Machine-learning estimates, not calculations

crystal; symmetry; system; method; remark; result
monoclinic HfO2; P2_1/c; complex formed by Fe at an interstitial site and Mg replacing Hf; ML-estimated HSE06; -; complex binding energy (positive means attraction) for (Mg_Hf–Fe_i)^{2+} from Mg_Hf^{-} + Fe_i^{3+} 2.79 eV
diamond cubic Si; Fd-3m; Pd on Si's site next to Sn on Si's site; estimated HSE06; -; complex binding energy (positive means attraction) for (Pd_Si–Sn_Si)^{+} from Pd_Si^{+} + Sn_Si^{0} 0.24 eV
4H-SiC; P63mc; Bi on Si's site next to interstitial Cl; estimated HSE06; shallow levels aren't counted; (2+/0) defect level below the bottom of the conduction band 1.39 eV
C; Fd-3m; Mo on C's site next to interstitial Cr; surrogate HSE06; -; complex binding energy (positive means attraction) for (Mo_C–Cr_i)^{3+} from Mo_C^{2+} + Cr_i^{+} -0.41 eV
monoclinic ZrO2; P2_1/c; complex formed by N at an interstitial site and Nb replacing Zr; surrogate HSE06; -; complex binding energy (positive means attraction) for neutral defects 1.77 eV
β-Ga2O3; C2/m; Re interstitial migration, q=+5; estimated HSE06; -; migration barrier 1.67 eV
cuprite Cu2O; Pn-3m; Hf interstitial migration, q=+2; estimated HSE06; -; migration barrier 0.99 eV
wurtzite BeO; P6_3mc; Sr–vacancy pair moving on the Be sublattice, q=-2; estimated HSE06; -; migration barrier 2.37 eV
AlN; -; complex formed by a native N interstitial and As replacing N; ML-HSE06; shallow levels aren't counted; (−/3−) defect level above the top of the valence band 4.95 eV
zinc-blende SiGe; F-43m; Al on Si's site next to N on Si's site, an ordered alloy; surrogate HSE06; -; complex binding energy (positive means attraction) for (Al_Si–N_Si)^{2-} from Al_Si^{-} + N_Si^{-} -0.01 eV
θ-Al2O3; C2/m; W interstitial migration, q=+1; surrogate r2SCAN; -; migration barrier 0.86 eV
GaN; -; complex formed by K at an interstitial site and Sn replacing Ga; ML-HSE06; -; complex binding energy (positive means attraction) for (Sn_Ga–K_i)^{0} from Sn_Ga^{+} + K_i^{+} + 2 e⁻ -0.23 eV